Q: What does ML-DFT (r2SCAN) give for CuGe₂Mg (Cmcm)?
A: The optical dielectric constant (imaginary part, 633 nm) is 22.0.

Q: What does ML-DFT (r2SCAN) give for CuGa₂Pt₈ (Immm)?
A: The optical dielectric constant (imaginary part, 633 nm) is 24.6.

Task: estimate the ML-DFT (r2SCAN) result for CrSTa (P2₁/c).
Answer: optical dielectric constant (imaginary part, 633 nm) 25.1

Task: estimate the ML-DFT (r2SCAN) result for Ga₆MgZr (Amm2).
Answer: optical dielectric constant (imaginary part, 633 nm) 39.8

Task: estimate the ML-DFT (r2SCAN) result for In₂Rh₃Ti₂ (R3̄m).
Answer: optical dielectric constant (imaginary part, 633 nm) 19.2

Task: estimate the ML-DFT (r2SCAN) result for Ba₄Cu₃In₉La₂ (Cm).
Answer: optical dielectric constant (imaginary part, 633 nm) 20.2

Q: What does ML-DFT (r2SCAN) give for Au₂Hf₆N (C2/m)?
A: The optical dielectric constant (imaginary part, 633 nm) is 21.3.

Task: estimate the ML-DFT (r2SCAN) result for AgRhSe4 (C2/m).
Answer: optical dielectric constant (imaginary part, 633 nm) 23.9

Task: estimate the ML-DFT (r2SCAN) result for P₂Ti (Fddd).
Answer: optical dielectric constant (imaginary part, 633 nm) 20.1

Q: What does ML-DFT (r2SCAN) give for SSi₅ (P4/mmm)?
A: The optical dielectric constant (imaginary part, 633 nm) is 3.8.

Q: What does ML-DFT (r2SCAN) give for C₂Ta₂V (C2/m)?
A: The optical dielectric constant (imaginary part, 633 nm) is 20.7.

Task: estimate the ML-DFT (r2SCAN) result for Ir₂Ti₂Zr (P4/mbm).
Answer: optical dielectric constant (imaginary part, 633 nm) 26.6

Q: What does ML-DFT (r2SCAN) give for Pu6GeSe2S3 (C2/m)?
A: The optical dielectric constant (imaginary part, 633 nm) is 9.8.

Q: What does ML-DFT (r2SCAN) give for InRhTi₂ (R3̄m)?
A: The optical dielectric constant (imaginary part, 633 nm) is 21.9.

Q: What does ML-DFT (r2SCAN) give for Al₃CaInNb₃Ni₇ (R3̄m)?
A: The optical dielectric constant (imaginary part, 633 nm) is 21.2.

Q: What does ML-DFT (r2SCAN) give for FeScGe (I4/mmm)?
A: The optical dielectric constant (imaginary part, 633 nm) is 16.9.

Task: estimate the ML-DFT (r2SCAN) result for MoBIr (Imm2).
Answer: optical dielectric constant (imaginary part, 633 nm) 34.9

Q: What does ML-DFT (r2SCAN) give for In₃Mg₄Mn (P4/mmm)?
A: The optical dielectric constant (imaginary part, 633 nm) is 19.2.

Q: What does ML-DFT (r2SCAN) give for Co₂Pt₁₂RhTi (P4/mmm)?
A: The optical dielectric constant (imaginary part, 633 nm) is 34.7.

Q: What does ML-DFT (r2SCAN) give for Ca₃Ge₃Pd (Cmcm)?
A: The optical dielectric constant (imaginary part, 633 nm) is 18.0.

Q: What does ML-DFT (r2SCAN) give for Ge₃PdSr₃ (Cmcm)?
A: The optical dielectric constant (imaginary part, 633 nm) is 16.9.

Q: What does ML-DFT (r2SCAN) give for Cu₃Ti (P6₃/mmc)?
A: The optical dielectric constant (imaginary part, 633 nm) is 19.6.

Q: What does ML-DFT (r2SCAN) give for BaCo₂Ga₆Pd₇ (Pm)?
A: The optical dielectric constant (imaginary part, 633 nm) is 19.0.

Task: estimate the ML-DFT (r2SCAN) result for GePd₅Sb (P4/mmm).
Answer: optical dielectric constant (imaginary part, 633 nm) 22.2

Q: What does ML-DFT (r2SCAN) give for TiMn4Sn (F-43m)?
A: The optical dielectric constant (imaginary part, 633 nm) is 28.5.

Task: estimate the ML-DFT (r2SCAN) result for Ac₂HgIn (Pmma).
Answer: optical dielectric constant (imaginary part, 633 nm) 21.5

Q: What does ML-DFT (r2SCAN) give for GaHfRh₄Sc₂ (R3̄m)?
A: The optical dielectric constant (imaginary part, 633 nm) is 13.5.

Task: estimate the ML-DFT (r2SCAN) result for Ca₂Pd₂Pt₆Ru (Fmmm).
Answer: optical dielectric constant (imaginary part, 633 nm) 24.9

Task: estimate the ML-DFT (r2SCAN) result for La6Ni3Sn3Pt5 (P4/mmm).
Answer: optical dielectric constant (imaginary part, 633 nm) 18.9

Task: estimate the ML-DFT (r2SCAN) result for TiRh5Zn2 (I4/mmm).
Answer: optical dielectric constant (imaginary part, 633 nm) 40.1

Task: estimate the ML-DFT (r2SCAN) result for CaClGaW₂ (Imm2).
Answer: optical dielectric constant (imaginary part, 633 nm) 12.9

Task: estimate the ML-DFT (r2SCAN) result for SrY₂ (Imma).
Answer: optical dielectric constant (imaginary part, 633 nm) 15.6